Neural-network predictions for materials that may not exist (not calculations):

NpSr₂Tl₃O₆ (C2/m) was studied in ML-DFT-r2SCAN, where its distance to the next valence band of its spin equals 0.301 eV.

Mg2MnVO7 (Cm) was studied in ML-r2SCAN+U, where its distance to the next valence band of its spin equals 0.095 eV.

Within ML-DFT-r2SCAN, FeB₂H₈ (I4₁/acd) is found to have a distance to the next valence band of its spin of 0.014 eV.

Within ML-r2SCAN+rVV10, P₁₄H₂₈N₄O₁₈S₂V₂ (P1̄) is found to have a distance to the next valence band of its spin of 0.046 eV.

Within ML-r2SCAN+U, NiHg3F9 (Cc) is found to have a distance to the next valence band of its spin of 0.029 eV.

BaGa2Si4Mo3S6O14 (C2/c) was studied in ML-r2SCAN+U, where its distance to the next valence band of its spin equals 0.005 eV.

Cu₉ZnO₁₀ (P1̄) was studied in ML-r2SCAN+U, where its distance to the next valence band of its spin equals 0.033 eV.

Cs2PbMoH6 (Fm-3m) was studied in ML-r2SCAN+U+rVV10, where its distance to the next valence band of its spin equals 0.347 eV.

Ca3CoTaO7 (Fmm2) was studied in ML-r2SCAN+U, where its distance to the next valence band of its spin equals 0.230 eV.

MnPtO2 (P21) was studied in ML-r2SCAN+U+rVV10, where its distance to the next valence band of its spin equals 0.055 eV.

Within ML-r2SCAN+rVV10, K4Ba3NpS8 (R-3m) is found to have a distance to the next valence band of its spin of 0.044 eV.

Within ML-r2SCAN+U, MoFr₂F₆ (I4/mmm) is found to have a distance to the next valence band of its spin of 0.000 eV.

Within ML-r2SCAN+U, CeLa₃O₆ (R3̄) is found to have a distance to the next valence band of its spin of 1.217 eV.

Within ML-r2SCAN+U, Co2CuRhCl6F3 (C2/c) is found to have a distance to the next valence band of its spin of 0.039 eV.

Within ML-r2SCAN+U, Li2SrCoO4 (I-42m) is found to have a distance to the next valence band of its spin of 0.047 eV.

UCs₂I₄F₂ (C2/m) was studied in ML-r2SCAN+U, where its distance to the next valence band of its spin equals 0.118 eV.